{"formula": "NaTcO(PO4)", "sg": "C2/c", "case": "at 300 K", "xc": "ML-DFT (r2SCAN)", "heat capacity weighted anharmonic linewidth percent of frequency": 3.20}
{"formula": "Sr2Te2O5(NbO3)2", "sg": "P-1", "xc": "ML-hybrid DFT (HSE06)", "predicted least direct gap with spin-orbit coupling [eV]": 4.37}